Estimates, from a fitted model

For each compound: ML-estimated enthalpy of formation ΔH_f [eV/atom]; ML-estimated hardness [GPa]; ML-estimated incompressibility [GPa]; ML-estimated θ_D [K]; ML-estimated highest phonon frequency [cm⁻¹]
Ge<sub>3</sub>Rh is -0.25 5.7 125 350 262
Fe<sub>4</sub>Ta<sub>4</sub>BaO<sub>15</sub> is -2.6 9 163 430 838
SnFeTl<sub>2</sub>Se<sub>4</sub> is -0.42 1.1 25.5 150 250
Mn<sub>3</sub>Al<sub>2</sub>Se<sub>3</sub>O<sub>12</sub> is -2.0 5.3 84 440 879
Si<sub>4</sub>Ag<sub>13</sub> is 0.05 3.6 105 250 253
Dy<sub>3</sub>O is -1.5 2.4 74 240 282
Gd<sub>3</sub>P<sub>2</sub> is -1.5 3.8 75 250 262
Mn<sub>2</sub>Zr<sub>3</sub> is -0.16 5.2 108 310 266
Cd<sub>2</sub>Ho<sub>5</sub>Rb<sub>3</sub>O<sub>11</sub> is -2.9 6.1 104 330 576
SnIN is -0.07 3.0 35.4 190 714
ErRbH<sub>4</sub> is -0.48 1.9 24.8 260 1405
Ce<sub>3</sub>Si is -0.49 1.9 37.7 190 223
GdZr<sub>0.3</sub>Ti<sub>0.7</sub>O<sub>2.968</sub> is -3.6 10 149 450 678
Rb<sub>4</sub>B<sub>9</sub>Te<sub>9</sub> is -0.28 2.1 19.9 170 1157
RbBIr<sub>6</sub>F<sub>22</sub> is -1.8 4.2 40.0 220 818
Br<sub>2</sub>O<sub>5</sub> (dibromine pentoxide) is 0.03 1.6 17.1 220 895
NiCsS<sub>2</sub> is -0.8 1.7 21.6 170 440
Al<sub>3</sub>TiSr<sub>3</sub>O<sub>4</sub>F<sub>11</sub> is -3.8 5.3 78 450 824
Ir<sub>13</sub>O<sub>34</sub> is -0.69 13 221 430 783
MgSnO<sub>3</sub> (magnesium metastannate) (R-3, no. 148) is -2.4 7.1 160 560 654
SiAsPO<sub>6</sub> is -2.3 6.1 41.1 440 1202
NaGe<sub>2</sub>As<sub>3</sub> is -0.20 3.1 33.1 220 298
BiTi is -0.38 2.7 72 220 235
Cl<sub>2</sub>O<sub>5</sub> is -0.03 1.1 10.7 210 1194